Estimates, from a fitted model

Columns: ML-estimated band gap E_g [electron volts]; ML-estimated formation enthalpy [eV atom⁻¹]; ML-estimated Young's modulus [gigapascals]; ML-estimated bulk modulus K [GPa]
Ga1.03Sb0.97Te0.3 | 0.69 -0.26 72 52
Yb₂Mn₂Se₂O₃ | 1.6 -2.34 103 80
La₀.₄₃Ga₀.₅₇N | 2.8 -1.09 188 150
Sr₃.₉₉Eu₀.₀₁Al₁₄O₂₅ | 6.3 -3.47 148 120
BN₀.₉₉O₀.₀₁ | 6.1 -1.36 788 330
Tl₃Bi₀.₀₄Sb₀.₉₆S₄ | 1.7 -0.32 19.6 20
PbS₀.₉₄Te₀.₀₆ | 0.46 -0.49 70 51
O₂.₈₅S₀.₁₅Sc₂ | 5.1 -3.88 217 180
CaFe₂.₂Ho₀.₈O₅ | 1.3 -2.53 175 140
Rb₉Mg₃As₂P₃ | 1.2 -0.57 20.9 18
Cs₀.₂K₁.₈Pb₃C₃O₉F₂ | 4.3 -1.78 54 47
Y₃InS₆ | 2.3 -1.96 77 75
K2PdO10 | 2.0 -0.57 30.6 23
Sr₂YGaTe₅ | 1.2 -1.42 43.6 34
MgAs2 | 1.6 -0.41 52 41
SmTa0.85Re0.15N2O | 1.5 -2.05 264 200